formula & method & remark & ε_s \\
\hline
As0.33S0.31Se0.23Te0.13 glass & ML-r2SCAN meta-GGA & a learned potential made the glass & 11.9 \\